Estimates, from a fitted model

# ML-estimated elastic constant c12 [GPa]; ML-estimated Debye temperature θ_D [kelvins]; ML-estimated enthalpy of formation [eV/at.]; ML-estimated CTE [10⁻⁶/K]; ML-estimated thermal conductivity λ [W/(m K)]
Ti₀.₂Ni₀.₈ is 146, 431, -0.34, 11, 26.8
Rb0.3Tl0.7Cl is 11.9, 131, -1.38, 34, 0.412
MnGeGa₂ is 67, 354, -0.18, 15, 13.5
Ta₀.₀₆₁Nb₀.₇₀₁B₂ is 122, 829, -0.66, 6.5, 56
Zr0.02Ti0.98Be2O4 is 119, 845, -3.17, 9, 6.2
C₀.₂₅Si₀.₇₅O₂ is 9.2, 519, -2.70, 14, 3.76
Zr0.9V0.1 is 70, 219, -0.04, 9, 8.9
GeB₆O₁₀ is 47.7, 639, -2.50, 10, 5.3